Surrogate-model predictions for possibly hypothetical materials (not simulated directly)

[ML-r2SCAN+rVV10] ScSb (100) on SrTe (100) (remark: this method failed a lab check): work of interfacial separation = 0.6 J/m2
[ML-r2SCAN+rVV10] Fm-3m Li2Te(110) on Im-3m V(110) (remark: this method failed a lab check): work of interfacial separation = 1.7 J/m2
[ML-r2SCAN+rVV10] CaS (100) on RbLuSe2 (10-11) (remark: this method failed a lab check): work of interfacial separation = 0.3 J/m2
[ML-r2SCAN+rVV10] FePt (100) on PtSn (10-10) (remark: this method failed a lab check): work of interfacial separation = 2.9 J/m2
[ML-r2SCAN+rVV10] Ti3AlC2 (0001) on InSb (100) (remark: this method failed a lab check): work of interfacial separation = 3.0 J/m2
[ML-r2SCAN+rVV10] KCl (100) on BiInO3 (100) (remark: this method failed a lab check): work of interfacial separation = 0.4 J/m2
[ML-r2SCAN+rVV10] LaZn (110) on AlO2H (100) (remark: this method failed a lab check): work of interfacial separation = 0.7 J/m2
[ML-r2SCAN+rVV10] GaS (0001) on HoN (100) (remark: this method failed a lab check): work of interfacial separation = 0.4 J/m2